Machine-learning estimates, not calculations

Formula  Theory  Remark  Work of separation [J/m²]
film of Fm3̄m NbN(100) on I4/mcm SrS₂(001)  estimated r2SCAN+rVV10  this method failed a lab check: work of separation  2
P3121 GeO2(10-10) on F-43m SiGe(110)  estimated r2SCAN+rVV10  -  2.6